Values estimated by a neural network for real and hypothetical materials:

We ran ML-DFT (r2SCAN) on Ca2Cu2FeF11 (space group P3_2, no. 145) and found that its separation of the two highest valence bands in the VBM spin channel is 0.001 eV.
We ran ML-DFT (r2SCAN) on Mg2Cr2FeCoS8 (space group C2, no. 5) and found that its separation of the two highest valence bands in the VBM spin channel is 0.055 eV.
We ran ML-r²SCAN+rVV10 on C10H10FeN4Te10 (space group P-1, no. 2) and found that its separation of the two highest valence bands in the VBM spin channel is 0.238 eV.
We ran ML-DFT (r2SCAN) on Ba3RaNiO6 (space group R-3c, no. 167) and found that its separation of the two highest valence bands in the VBM spin channel is 0.004 eV.
We ran ML-DFT (r2SCAN) on CsK2Gd(AsO4)2 (space group P-3m1, no. 164) and found that its separation of the two highest valence bands in the VBM spin channel is 0.002 eV.
We ran ML-DFT (r2SCAN) on Rb2MnSn2Bi2S9 (space group P-1) and found that its separation of the two highest valence bands in the VBM spin channel is 0.030 eV.
When ZnNiF5 (space group Pbcn) is calculated with ML-r²SCAN+U, the separation of the two highest valence bands in the VBM spin channel is 0.007 eV.
We ran ML-r²SCAN+U on NiCr3(YO4)4 (space group Pm) and found that its separation of the two highest valence bands in the VBM spin channel is 0.104 eV.
We ran ML-r²SCAN+U on In2MgVO6 (space group P2_1/c, no. 14) and found that its separation of the two highest valence bands in the VBM spin channel is 0.003 eV.
When Sr3Mn6V3Mo2F32 (space group Cmmm, no. 65) is calculated with ML-r²SCAN+U, the separation of the two highest valence bands in the VBM spin channel is 0.012 eV.
We ran ML-r²SCAN+U on Cr4Hf3NbF24 (space group Pm, no. 6) and found that its separation of the two highest valence bands in the VBM spin channel is 0.241 eV.
We ran ML-DFT (r2SCAN) on Ca3CoON2 (space group P4/mmm, no. 123) and found that its separation of the two highest valence bands in the VBM spin channel is 0.025 eV.